the Cr2(TeO3)F2(010) surface (space group Pnma) (from the bulk band edges) was studied in ML-r2SCAN+U, where its ionisation energy equals 5.93 eV.
the Na3Mn2USe6(10-1) surface (space group C2/m) (from the bulk band edges) was studied in ML-HSE06, where its ionisation energy equals 5.30 eV.
Within ML-r2SCAN+rVV10, the Ga3AsS3(010) surface (space group Pc) (from the bulk band edges) is found to have an ionisation energy of 5.89 eV.
Within ML-r2SCAN, the BiTaF4(101) surface (space group Pnna) (from the bulk band edges) is found to have an ionisation energy of 4.49 eV.